{"compound": "Bi4Re16Ta14Zr4Li", "space_group": "Cm, No. 8", "method": "ML-r2SCAN meta-GGA", "predicted band-gap energy [eV]": 0.0}
{"compound": "Sn3RhLa3", "space_group": "C2/m, No. 12", "method": "ML-r2SCAN meta-GGA", "predicted band-gap energy [eV]": 0.0}